According to ML-r2SCAN on a learned potential's paths, O migration by the vacancy mechanism in Y5Bi9Rh6O30 (R-3) (charge: -2, path: the easiest) has a migration barrier of 0.94 eV. According to ML-r2SCAN on a learned potential's paths, interstitial Li diffusion in lithium antimonate (R3c, rhombohedral) (ion charge: 1, path: the easiest) has a migration barrier of 0.84 eV. At the ML-r2SCAN+rVV10 on a learned potential's paths level, interstitial Te diffusion in cadmium magnesium telluride Cd7MgTe8 (F-43m, cubic) (path: the easiest) shows a migration barrier of 0.20 eV. At the ML-HSE06 on a learned potential's paths level, Dy vacancy migration in dysprosium yttrium oxide Dy3Y5O12 (Ia-3d, cubic) (ion charge: 3, path: the easiest) shows a migration barrier of 2.44 eV. According to ML-r2SCAN on a learned potential's paths, Au migration by the vacancy mechanism in BaAu (Cmcm) (path: the easiest) has a migration barrier of 1.05 eV. At the ML-r2SCAN on a learned potential's paths level, Mg vacancy migration in magnesium molybdenum nitride Mg3MoN4 (Pmn21, orthorhombic) (ion charge: 2, path: the easiest) shows a migration barrier of 1.23 eV. According to ML-r2SCAN on a learned potential's paths, Ag vacancy migration in Hg6AgGa3Cs2Te8S4 (P-1, triclinic) (ion charge: 1, path: the easiest) has a migration barrier of 0.86 eV. At the ML-r2SCAN on a learned potential's paths level, N migration by the vacancy mechanism in In3TiN4 (Pm-3m) (path: the easiest) shows a migration barrier of 1.91 eV. According to ML-HSE06 on a learned potential's paths, Co vacancy migration in niobium cobalt oxide NbCoO4 (Pnna, orthorhombic) (ion charge: 3, path: the easiest) has a migration barrier of 2.19 eV. At the ML-HSE06 on a learned potential's paths level, interstitial Li diffusion in lithium holmium sulfide LiHoS2 (I-42d, tetragonal) (ion charge: 1, path: the easiest) shows a migration barrier of 0.40 eV. According to ML-r2SCAN+rVV10 on a learned potential's paths, Zn vacancy migration in Zn2SSe (P-4m2, tetragonal) (ion charge: 2, path: the easiest) has a migration barrier of 1.09 eV. According to ML-r2SCAN on a learned potential's paths, La migration by the interstitial mechanism in La5Nb2O12 (C2/m) (charge: 3, path: the easiest) has a migration barrier of 2.02 eV. According to ML-r2SCAN on a learned potential's paths, Ti vacancy migration in titanium germanide Ti5Ge3 (P63/mcm, hexagonal) (path: the easiest) has a migration barrier of 1.62 eV. At the ML-HSE06 on a learned potential's paths level, interstitial In diffusion in yttrium indium sulfide YInS2 (R-3m, rhombohedral) (ion charge: 1, path: the easiest) shows a migration barrier of 0.32 eV. According to ML-r2SCAN on a learned potential's paths, Zn migration by the interstitial mechanism in Hf7Zn7MoN16 (P-1) (charge: 2, path: the easiest) has a migration barrier of 0.69 eV. According to ML-r2SCAN+U on a learned potential's paths, Sc vacancy migration in scandium tungsten oxide Sc11W5O32 (P2, monoclinic) (ion charge: 2, path: the easiest) has a migration barrier of 2.12 eV. According to ML-HSE06 on a learned potential's paths, Ge vacancy migration in germanium selenide (Pnma, orthorhombic) (ion charge: 2, path: the easiest) has a migration barrier of 0.89 eV. At the ML-HSE06 on a learned potential's paths level, Y vacancy migration in yttrium oxycyanamide (P-3m1, trigonal) (ion charge: 3, path: the easiest) shows a migration barrier of 2.58 eV. According to ML-r2SCAN on a learned potential's paths, Ca migration by the vacancy mechanism in CaTi2Si2 (I4/mmm) (path: the easiest) has a migration barrier of 1.44 eV. At the ML-r2SCAN on a learned potential's paths level, Ni vacancy migration in intermetallic Ce4Ni9Al27 (C2/c, monoclinic) (path: the easiest) shows a migration barrier of 2.43 eV. At the ML-r2SCAN on a learned potential's paths level, Ca migration by the interstitial mechanism in CaZrSiO5 (P-1) (charge: 2, path: the easiest) shows a migration barrier of 0.85 eV. At the ML-r2SCAN+rVV10 on a learned potential's paths level, Lu vacancy migration in lutetium(III) telluride (Fddd, orthorhombic) (ion charge: 3, path: the easiest) shows a migration barrier of 1.40 eV. According to ML-HSE06 on a learned potential's paths, Te vacancy migration in Rb4TePt2SeO10 (P-1, triclinic) (ion charge: 3, path: the easiest) has a migration barrier of 1.91 eV. According to ML-r2SCAN on a learned potential's paths, Zn migration by the interstitial mechanism in Zn4SeTe3 (P-43m) (charge: 2, path: the easiest) has a migration barrier of 0.49 eV. At the ML-r2SCAN on a learned potential's paths level, interstitial Cd diffusion in Cd2Ge3O8 (P4332, cubic) (ion charge: 2, path: the easiest) shows a migration barrier of 0.86 eV. According to ML-r2SCAN on a learned potential's paths, Mg vacancy migration in magnesium thorium oxide Mg6ThO8 (Fm-3m, cubic) (ion charge: 2, path: the easiest) has a migration barrier of 1.12 eV. At the ML-HSE06 on a learned potential's paths level, interstitial Na diffusion in CdNa2GeS4 (Pmn21, orthorhombic) (ion charge: 1, path: the easiest) shows a migration barrier of 0.23 eV. According to ML-r2SCAN on a learned potential's paths, Mg vacancy migration in CdMg4As2Se7 (I-4m2, tetragonal) (ion charge: 2, path: the easiest) has a migration barrier of 0.78 eV. At the ML-HSE06 on a learned potential's paths level, Zn vacancy migration in Zn8Se7Te (F-43m, cubic) (ion charge: 2, path: the easiest) shows a migration barrier of 1.22 eV. According to ML-r2SCAN on a learned potential's paths, interstitial S diffusion in bismuth sulfide (R-3c, rhombohedral) (path: the easiest) has a migration barrier of 0.58 eV. At the ML-r2SCAN+U on a learned potential's paths level, O vacancy migration in strontium lanthanum nickel oxide SrLaNi2O6 (P4/mmm, tetragonal) (path: the easiest) shows a migration barrier of 0.84 eV. At the ML-r2SCAN on a learned potential's paths level, interstitial Cd diffusion in rubidium magnesium cadmium arsenide Rb3Mg4Cd5As7 (R3c, rhombohedral) (ion charge: 3, path: the easiest) shows a migration barrier of 0.46 eV.